| Crystal | Space group | Case | Method | Remark | Transition level below conduction band (0/-1) [eV] |
|---|---|---|---|---|---|
| Sr2VN3 | Cmce | interstitial N | ML-DD-RSH-CAM | further charges may be stable | 1.20 |
| SrTe | Fm-3m | Fe on Sr's site | ML-HSE | further charges may be stable | 0.58 |
| SbAsO3 | P21/c | C_As | ML-r2SCAN+rVV10 with HSE06 band edges | further charges may be stable | 2.54 |
| cobalt triarsenide (CoAs3) | Im-3 | Ge_As | ML-r2SCAN with HSE06 band edges | further charges may be stable | 0.57 |
| Mn2CuPSe4 | P21 | Mn vacancy | ML-HSE | further charges may be stable | 1.05 |
| Pd3Nb2Se8 | Pbam | Ti_Nb | ML-r2SCAN with HSE06 band edges | further charges may be stable | 0.93 |
| Au3Y3P4 | I-43d | v_P | ML-r2SCAN+rVV10 with HSE06 band edges | further charges may be stable | 0.33 |
| BaSi6ON8 | Imm2 | C_O | ML-r2SCAN with HSE06 band edges | further charges may be stable | 2.78 |